Estimated by a model fitted to DFT

| Compound | Space group | System | Method | Result |
|---|---|---|---|---|
| ZnTe | F-43m | Ga hopping via vacancies, zinc-blende, on Te's site, paired with a vacancy of Te, charge +1 | surrogate HSE06 | kinetic barrier to long-range diffusion 1.6 eV |
| SnO | - | diffusing N interstitials with charge -3, tetragonal | ML-r2SCAN | hopping barrier for long-range diffusion 1.29 eV |
| Mo | Im-3m | Fe migration by the vacancy mechanism, bcc, on Mo's site, paired with a vacancy of Mo | ML-predicted r2SCAN | activation energy for migration 1.39 eV |
| CaF2 | Fm-3m | Sn substituting Ca and migrating via a Ca vacancy with charge -2, fluorite-type | ML-predicted HSE06 | migration energy 2.01 eV |
| Al2O3 | C2/m | diffusing Br interstitials [+3], θ-phase | ML-predicted HSE06 | rate-limiting migration barrier 1.12 eV |
| La2O3 | P-3m1 | interstitial Zr diffusion, hexagonal, charge +2 | ML-r2SCAN | migration barrier 1.86 eV |
| ZrO2 | P21/c | Mn hopping via vacancies, monoclinic, on Zr's site, paired with a vacancy of Zr, charge -3 | ML-estimated r2SCAN | kinetic barrier to long-range diffusion 2.75 eV |
| MgO | Fm-3m | Fe atom at an interstitial site in the +1 charge state, rock-salt | ML-predicted r2SCAN | long-range migration barrier 0.27 eV |
| wurtzite ZnO | - | Ni atom at an interstitial site in charge state 0 | ML-estimated HSE06 | rate-limiting migration barrier 0.79 eV |
| SnO2 | P42/mnm | migration of interstitial iron, rutile, charge +3 | ML-estimated r2SCAN | migration barrier 0.76 eV |
| GaSb | F-43m | 0 state of Ar_int, zinc-blende | ML-r2SCAN | rate-limiting migration barrier 0.97 eV |
| TiC | Fm-3m | I_Ti-V_Ti pair, rock-salt | estimated r2SCAN | migration barrier 5.1 eV |
| SiC | - | In interstitial with charge +3, 4H | estimated HSE06 | rate-limiting migration barrier 2.39 eV |
| bixbyite Y2O3 | - | +5 state of P in interstitial configuration | surrogate r2SCAN | rate-limiting migration barrier 2.6 eV |
| zinc-blende AlAs | - | S atom at an interstitial site [0] | ML-r2SCAN | migration enthalpy 1.11 eV |
| Y3Al5O12 | - | interstitial Sb carrying total charge +1, garnet | ML-r2SCAN | activation energy for migration 0.8 eV |
| TiSi2 | Fddd | Lu_Si + V_Si complex, C54 | ML-predicted r2SCAN | migration barrier 1.92 eV |
| AlN | P63mc | interstitial Ru diffusion, wurtzite, charge 0 | ML-estimated r2SCAN | kinetic barrier to long-range diffusion 1.4 eV |
| GaN | P63mc | Ru migration by the interstitial mechanism, wurtzite, charge +4 | ML-estimated HSE06 | activation energy for migration 2.27 eV |
| BeO | P63mc | vacancy-mediated Ta diffusion, wurtzite, on Be's site, paired with a vacancy of Be, charge -1 | estimated HSE06 | long-range migration barrier 2.56 eV |
| C | - | vacancy-mediated Ga_C (V_C partner), q = +1, diamond-cubic | ML-HSE06 | energy barrier for diffusion (excluding formation) 9.41 eV |
| GeO2 | P42/mnm | Sb migration by the interstitial mechanism, rutile, charge -1 | ML-HSE06 | hopping barrier for long-range diffusion 0.84 eV |
| anatase TiO2 | - | W in interstitial configuration [+2] | surrogate HSE06 | activation energy for migration 1.95 eV |
| TaN | P-6m2 | vacancy-mediated W diffusion, WC-type, on N's site, paired with a vacancy of N | estimated r2SCAN | diffusion barrier 4.93 eV |
| Hf0.5Zr0.5O2 in hafnia's polar orthorhombic form, with Hf and Zr in alternate (001) planes | - | Cr(i)^+3 | surrogate r2SCAN | kinetic barrier to long-range diffusion 2.6 eV |
| HfO2 | - | Si atom at an interstitial site in the +2 charge state, monoclinic | estimated r2SCAN | energy barrier for diffusion (excluding formation) 2.68 eV |
| HfSiO4 | I41/amd | P in interstitial configuration in charge state +1, zircon-type | estimated r2SCAN | diffusion barrier 1.08 eV |
| GaAs | F-43m | Ta_Ga-V_Ga pair, q = -1, zinc-blende | estimated r2SCAN | activation energy for migration 1.99 eV |
| BN | - | Cr on interstitial sites, q = +1, hexagonal | estimated r2SCAN | migration energy 0.32 eV |
| WSe2 | P63/mmc | 0 state of interstitial Sn, bulk 2H | estimated r2SCAN | hopping barrier for long-range diffusion 1.16 eV |
| ZrSiO4 | - | Zn interstitial, q = 0, zircon-type | ML-HSE06 | rate-limiting migration barrier 0.39 eV |
| In2O3 | Ia-3 | interstitial Hf atoms with charge +2, bixbyite | ML-predicted r2SCAN | migration enthalpy 1.94 eV |